Output of a DFT surrogate (not simulated directly).

When Fe on Zn's site in Y2ZnSe4 (Pmn21) is calculated with ML-HSE (remark: further charges may be stable), the (+1/0) level relative to the valence band maximum is 0.5 eV.
When the Sn(In) defect in AlIn2N3 (Cmc21) is calculated with ML-r2SCAN with HSE06 band edges (remark: further charges may be stable), the (+1/0) level relative to the valence band maximum is 2.0 eV.